Estimated by a model fitted to DFT

Formula, Symmetry, System, Theory, Result
Al2O3, -, "mobile interstitial Mo with charge +4, θ-phase", estimated r2SCAN, energy barrier for diffusion (excluding formation) 1.73 eV
C, Fd-3m, arsenic on the carbon site next to a fluorine atom at an interstitial site, ML-HSE06, binding energy with the Fermi level at mid-gap 0.89 eV